Estimates, from a fitted model

For each compound: ML-estimated E_g [eV]; ML-estimated polycrystalline shear modulus [gigapascals]; ML-estimated melting point [K]
GaLiS3Tl2 is 2.39, 12.3, 870
GeSe3 is 1.79, 10.4, 660
BaBiFSe2 is 0.88, 20.8, 1200
La3NdCu0.98Au0.02S7 is 2.05, 35.2, 1700
Tb0.92Eu0.08O0.7H1.6 is 1.83, 49.9, 1500
SrNd2W6O17 is 1.19, 65, 1900
Zn0.9Tb0.1Se is 2.41, 25.4, 1600
AgNaS3Sn is 2.20, 11.4, 870
As2Ge2P5Rb3S21 is 2.84, 9.7, 790
Ag2Mg2O12S3 is 5.25, 32.0, 1000
BaO11P2Ta2 is 4.03, 54, 1800
Ni0.08Mg0.92In2Se4 is 1.72, 15.9, 1300
BaSr2Li2Gd2Se7 is 2.68, 26.5, 1600
CuSn0.8Si0.2IrS4 is 1.08, 39.8, 1300
RbF0.6Cl0.4 is 8.63, 10.8, 950
Cl2Eu2O17Te7 is 2.74, 25.3, 1100
MnN2S2Ti2 is 1.04, 57, 1800
As3Ca3LaO12 is 5.09, 43.3, 1600
FeNa2Se4Y is 1.24, 17.0, 1200
NaSe2Sm is 2.85, 24.6, 1700
TlInP2S5.82O0.18 is 2.52, 11.0, 900
Li0.6Zn0.4Ge1.5Rh0.5N3 is 2.28, 92, 1500
NaCeS2 is 2.33, 25.9, 1800
Al0.4ZnGa0.6SbTe is 1.58, 27.8, 1200
Sr2ScNb0.9Ta0.1O6 is 3.89, 88, 2700
KBi0.15Sb0.85Te2 is 0.47, 13.4, 910
KBr0.9Cl0.1 is 7.12, 7.9, 970
As0.97Sb0.03F3 is 5.88, 7.4, 330
Fe2GaS5Sb is 1.19, 25.2, 1100
CdLi2S6Si2 is 3.70, 19.0, 1100
LiNiSe2 is 0.28, 19.6, 1000
Ag3Lu3S21Sb10 is 1.35, 19.4, 990